Task: estimate the ML-r²SCAN result for amorphous Pd88Ge12 oxide (remark: a learned potential made the glass).
Answer: static dielectric constant 14.9

Q: What does ML-r2SCAN+rVV10 give for Ca3Zn9Se8S4 (P3m1)?
A: The mean linear CTE at 300 K is 8.3 ppm/K.